Estimated by a model fitted to DFT

MgS(100) (Fm$\bar{3}$m)/CdSe(11$\bar{2}$0) (P6$_{3}$mc) interface by ML-r2SCAN+rVV10 -> separation work 0.3 J/m^2
Ag(110) (Fm$\bar{3}$m)/Ru$_{2}$B$_{3}$(10$\bar{1}$2) (P6$_{3}$/mmc) interface by ML-r2SCAN+rVV10 -> separation work 2.5 J/m^2
Fm-3m CdO(100) on Pnnm Bi2O2S(110) by ML-r2SCAN+rVV10 -> separation work 0.6 J/m^2
Ti$_{2}$AlC(0001) (P6$_{3}$/mmc)/LaN(100) (Fm$\bar{3}$m) interface by ML-r2SCAN+rVV10 (remark: this method failed a lab check: work of separation) -> separation work 2.5 J/m^2
NbIr$_{3}$(110) (Pm$\bar{3}$m)/SrCN$_{2}$(01$\bar{1}$2) (R$\bar{3}$m) interface by ML-r2SCAN+rVV10 (remark: this method failed a lab check: work of separation) -> separation work 1.9 J/m^2
P4/nmm TaMoN(001) on Pnma PtSi(011) by ML-r2SCAN+rVV10 -> separation work 1.8 J/m^2
Li(100) (Im$\bar{3}$m)/RbHoS$_{2}$(0001) (R$\bar{3}$m) interface by ML-r2SCAN+rVV10 (remark: this method failed a lab check: work of separation) -> separation work 0.2 J/m^2
Au(111) on rock salt-structured ZrC(110) by ML-r2SCAN+rVV10 (remark: this method has passed no lab check, and failed one on pairs that react) -> ideal work of separation (W$_{sep}$) 3 J/m^2
BeSiN$_{2}$(010) (Pna2$_{1}$)/GeO$_{2}$(01$\bar{1}$1) (P3$_{1}$21) interface by ML-r2SCAN+rVV10 -> separation work 1.7 J/m^2